Estimated by a model fitted to DFT

| compound | theory | remark | ideal work of separation (W_sep) [J/m2] |
|---|---|---|---|
| P-3m1 Sc2C(01-11) on P63/mmc WSe2(0001) | ML-predicted r²SCAN+rVV10 | this method failed a lab check: work of separation | 0.8 |
| HfRu(100)/WP2(010) | ML-predicted r²SCAN+rVV10 | - | 4.17 |
| BiSe2(100)/LaOF(100) | ML-predicted r²SCAN+rVV10 | - | 0.7 |
| HfIr3(100)/ZnP2(001) | ML-predicted r²SCAN+rVV10 | this method failed a lab check: work of separation | 3.01 |
| Cmcm SrSn(111) on Pm-3m Rb3AuO(110) | ML-predicted r²SCAN+rVV10 | this method failed a lab check: work of separation | 0.56 |
| Pm-3m YbHg(100) on P4/mmm Ca3BN3(110) | ML-predicted r²SCAN+rVV10 | this method failed a lab check: work of separation | 1.21 |
| LiH(100)/ZnAs2(100) | ML-predicted r²SCAN+rVV10 | - | 0.46 |
| Pm-3n Mo3Si(100) on P2/c InTaO4(11-1) | ML-predicted r²SCAN+rVV10 | this method failed a lab check: work of separation | 1.91 |
| Tm2O2S(0001)/SnS2(0001) | ML-predicted r²SCAN+rVV10 | - | 0.48 |
| TiW(111) [bcc (111)]/GaAs(111)B | ML-predicted r²SCAN+rVV10 | this method failed a lab check: work of separation | 3.37 |
| NiSb2(010)/polar orthorhombic ZrO2(210) | ML-predicted r²SCAN+rVV10 | this method failed a lab check: work of separation | 0.63 |
| P-43n Ag3PO4(110) on Fm-3m SrF2(110) | ML-predicted r²SCAN+rVV10 | - | 0.83 |